Machine-learning estimates, not calculations

At the ML-predicted r2SCAN level, Zr_Ga with a neighbouring V_Ga, q = +1 in GaSb [F-43m] (zinc-blende) shows a migration barrier of 1.93 eV.
According to surrogate r2SCAN, substitutional Nb on the Zn sublattice diffusing with a Zn vacancy carrying total charge 0 in ZnS (zinc-blende) has an activation energy for migration of 1.69 eV.
At the ML-HSE06 level, the Si interstitial [+1] in zinc-blende ZnTe shows a migration energy of 0.64 eV.
According to surrogate r2SCAN, vacancy-mediated titanium diffusion in SiC [P63mc] (4H, on Si's site, paired with a vacancy of Si, charge -4) has a migration barrier of 3.53 eV.
According to estimated r2SCAN, the Te interstitial with charge -2 in La2O3 (hexagonal) has an activation energy for migration of 0.95 eV.
According to ML-HSE06, Cr_i [0] in Cu2O (cuprite) has an energy barrier for diffusion (excluding formation) of 0.6 eV.
At the ML-r2SCAN level, diffusing Br interstitials [+1] in CaF2 [Fm-3m] (fluorite-type) shows a migration barrier of 1.19 eV.
At the surrogate r2SCAN level, migration of interstitial tin in Si3N4 [P63/m] (β-phase, charge +4) shows a migration barrier of 0.53 eV.
According to ML-predicted r2SCAN, W migration by the interstitial mechanism in TiO2 [I41/amd] (anatase, charge +2) has an energy barrier for diffusion (excluding formation) of 1.82 eV.
At the ML-predicted r2SCAN level, the +1 state of the Fe interstitial in AlN [P63mc] (wurtzite) shows a kinetic barrier to long-range diffusion of 1.22 eV.
At the surrogate r2SCAN level, As_int [+1] in rhombohedral LiTaO3 shows a migration barrier of 0.98 eV.
At the ML-estimated r2SCAN level, the -1 state of the As_O–V_O complex in wurtzite ZnO shows a long-range migration barrier of 2.8 eV.
At the surrogate r2SCAN level, interstitially diffusing C [+2] in GeO2 [P42/mnm] (rutile) shows a kinetic barrier to long-range diffusion of 1.31 eV.
According to ML-predicted HSE06, interstitially diffusing Sn in the 0 charge state in tetragonal ZrO2 has a diffusion barrier of 1.23 eV.
At the ML-predicted r2SCAN level, substitutional Hf on the Y sublattice diffusing with a Y vacancy with charge -2 in Y2O3 (bixbyite) shows a migration barrier of 3.15 eV.
At the surrogate r2SCAN level, Ru_i [+2] in CdTe (zinc-blende) shows a migration barrier of 0.93 eV.